Machine-learning estimates, not calculations

When AlTi4N3(0001) with a Sr3SnO(110) overlayer is calculated with ML-estimated r2SCAN+rVV10, the interfacial work of separation is 1.28 J/m².
We ran ML-estimated r2SCAN+rVV10 on P21/c XeF3(10-1) on Fm-3m PbS(111) and found that its interfacial work of separation is 1.16 J/m².
We ran ML-estimated r2SCAN+rVV10 on P4/mmm CuAu(101) on P6/mmm MgB2(10-11) and found that its interfacial work of separation is 2.38 J/m².
When Pm-3m TiRu(111) on P63/mmc Pm(0001) is calculated with ML-estimated r2SCAN+rVV10, the interfacial work of separation is 3.57 J/m².
We ran ML-estimated r2SCAN+rVV10 on cerium(111) on titanium dioxide (110) (rutile structure) (remark: this method failed a lab check: a work of adhesion's change between two substrates) and found that its interfacial work of separation is 2.78 J/m².
We ran ML-estimated r2SCAN+rVV10 on lithium orthotantalate (001) with a BaNb4O6(100) overlayer (remark: this method failed a lab check: work of separation) and found that its interfacial work of separation is 2.94 J/m².
We ran ML-estimated r2SCAN+rVV10 on lanthanum yttrium oxide (100) with a FeNi3(110) overlayer (remark: this method failed a lab check: work of separation) and found that its interfacial work of separation is 2.17 J/m².
When barium magnesium fluoride (010) with a molybdenum mononitride (11-20) overlayer is calculated with ML-estimated r2SCAN+rVV10 (remark: this method failed a lab check: work of separation), the interfacial work of separation is 0.83 J/m².
We ran ML-estimated r2SCAN+rVV10 on P6/mmm ScB2(0001) on P-421m BaSe3(100) (remark: this method failed a lab check: work of separation) and found that its interfacial work of separation is 3.83 J/m².
We ran ML-estimated r2SCAN+rVV10 on Pm-3n Nb3Pt(100) on Pbca HfO2(010) (remark: this method failed a lab check: work of separation) and found that its interfacial work of separation is 2.84 J/m².
We ran ML-estimated r2SCAN+rVV10 on KNdS2(0001) with a CaZn2P2(0001) overlayer and found that its interfacial work of separation is 0.41 J/m².
When titanium disulfide (0001) with a SrBiO3(011) overlayer is calculated with ML-estimated r2SCAN+rVV10, the interfacial work of separation is 0.5 J/m².
When molybdenum(110) on V-terminated vanadium diboride (0001) (aluminium diboride structure) is calculated with ML-estimated r2SCAN+rVV10 (remark: this method has passed no lab check, and failed one on pairs that react), the interfacial work of separation is 6.13 J/m².
When scandium monogermanide (010) with an aluminum(111) overlayer is calculated with ML-estimated r2SCAN+rVV10, the interfacial work of separation is 1.74 J/m².
We ran ML-estimated r2SCAN+rVV10 on Fm-3m AcH2(110) on I-42d SiO2(100) (remark: this method failed a lab check: work of separation) and found that its interfacial work of separation is 2.27 J/m².
When BaZrN2(001) with a PdGa(110) overlayer is calculated with ML-estimated r2SCAN+rVV10 (remark: this method failed a lab check: work of separation), the interfacial work of separation is 1.52 J/m².
When rhombohedral gallium oxide (10-11) with a TiW(111) [bcc (111)] overlayer is calculated with ML-estimated r2SCAN+rVV10 (remark: this method failed a lab check: work of separation), the interfacial work of separation is 4 J/m².
When I4/mmm Pt2Si(100) on Fm-3m Pt(100) is calculated with ML-estimated r2SCAN+rVV10, the interfacial work of separation is 3.79 J/m².
When R3c BiAlO3(11-20) on R-3c LaAlO3(11-20) is calculated with ML-estimated r2SCAN+rVV10, the interfacial work of separation is 3.66 J/m².
We ran ML-estimated r2SCAN+rVV10 on copper zinc silicon sulfide (010) with a magnesium chloride (0001) overlayer and found that its interfacial work of separation is 0.23 J/m².
When Fm-3m Co2FeAl(100) on I4/mmm Ba2SnO4(001) is calculated with ML-estimated r2SCAN+rVV10 (remark: this method failed a lab check: work of separation), the interfacial work of separation is 0.81 J/m².
We ran ML-estimated r2SCAN+rVV10 on lanthanum(001) on diniobium carbide (01−12) (anti-CdI2 structure) (remark: this method has passed no lab check, and failed one on pairs that react) and found that its interfacial work of separation is 2.73 J/m².
We ran ML-estimated r2SCAN+rVV10 on lanthanum(001) on yttrium diboride (10−11) (aluminium diboride structure) (remark: this method has passed no lab check, and failed one on pairs that react) and found that its interfacial work of separation is 2.1 J/m².
When cadmium telluride (110) with a cubic lanthanum aluminate (110) overlayer is calculated with ML-estimated r2SCAN+rVV10, the interfacial work of separation is 0.46 J/m².
When barium trisulfide (100) with a thorium monoselenide (100) overlayer is calculated with ML-estimated r2SCAN+rVV10 (remark: this method failed a lab check: work of separation), the interfacial work of separation is 2 J/m².
When cubic germanium telluride (111) with a cubic carbon(110) overlayer is calculated with ML-estimated r2SCAN+rVV10, the interfacial work of separation is 1.84 J/m².
When hafnium diboride (10-11) with a CoGa3(111) overlayer is calculated with ML-estimated r2SCAN+rVV10, the interfacial work of separation is 2.75 J/m².
When dititanium nitride (111) with a technetium(10-10) overlayer is calculated with ML-estimated r2SCAN+rVV10, the interfacial work of separation is 4.82 J/m².
When HgCdO2(100) with a niobium phosphide (001) overlayer is calculated with ML-estimated r2SCAN+rVV10 (remark: this method failed a lab check: work of separation), the interfacial work of separation is 3.47 J/m².
When Fd-3m PrPt2(110) on P63/mcm Hf5Ge3(10-10) is calculated with ML-estimated r2SCAN+rVV10, the interfacial work of separation is 4.19 J/m².
We ran ML-estimated r2SCAN+rVV10 on molybdenum(110) on silicon nitride (10−10) (β-silicon nitride structure) (remark: this method failed its lab check) and found that its interfacial work of separation is 3.28 J/m².
We ran ML-estimated r2SCAN+rVV10 on thorium oxytelluride (001) with a dimolybdenum nitride (101) overlayer (remark: this method failed a lab check: work of separation) and found that its interfacial work of separation is 1.58 J/m².